Learned estimates of DFT results (not first-principles results).

Q: What does ML-r2SCAN meta-GGA give for Co₃Ga (space group Pm3̄m)?
A: The bulk modulus is 180 GPa.